# Learned estimates of DFT results for known or invented materials (not first-principles results)

- AlVBiO6 (space group P1): ML-r²SCAN+U Young's modulus E 196 GPa
- In5CN4 (space group R3m): ML-DFT-r2SCAN Young's modulus E 128 GPa
- HfZn2Al (space group P4/mmm): ML-DFT-r2SCAN Young's modulus E 200 GPa
- Ba3Ni25 (space group P-3m1): ML-DFT-r2SCAN Young's modulus E 125 GPa
- Sr2Bi5Ir3Se3O11 (space group C2/m): ML-DFT-r2SCAN Young's modulus E 86 GPa
- Mo24CuBi7 (space group Im-3): ML-DFT-r2SCAN Young's modulus E 163 GPa
- Pt3As2 (space group Pnma): ML-DFT-r2SCAN Young's modulus E 115 GPa
- Na4FeF7 (space group P-1): ML-r²SCAN+U Young's modulus E 63 GPa